Calculated results with some random noise added

ordered Hf0.5Zr0.5O2 (Pc, no. 7), Ti–Sr defect pair (TiHf–SrHf), ordered alloy phase | approximate HSE06 (remark: the host may rearrange around Sr_Hf–Ti_Hf(0)) | Eb for neutral defects (energy released on pairing): 0.8 eV
zinc blende ZnSe (F-43m, no. 216), H–vacancy defect pair (H_i–V_Zn) | approximate HSE06 | Eb for Fermi energy at mid-gap (energy released on pairing): 1.72 eV